Estimates, from a fitted model

For each compound: ML-estimated Debye characteristic temperature [kelvins]; ML-estimated heat of formation [eV/atom]; ML-estimated melting point [kelvin]; ML-estimated thermal conductivity [W/(m K)]; ML-estimated atomic volume Ω [Å³]
ZrGa₀.₉₂Ni₂As₀.₀₈: 310 -0.57 1600 7.4 14.23
LaCu₄P₂: 330 -0.58 1400 10.9 15.41
TiRu2I: 230 -0.34 1600 10.0 18.01
Mg2Ta2H4O9: 470 -2.40 1300 2.49 9.49
TlNdS₂ (R3̄m): 200 -1.65 1500 1.26 27.3
Mn₂GeAu: 230 -0.17 1200 12.4 15.36
Cr3.12Ni2.88 (Fm-3m): 510 0.01 1700 41.9 11.54
NdOs₂C₂ (I4/mmm): 340 -0.28 2500 19.5 14.07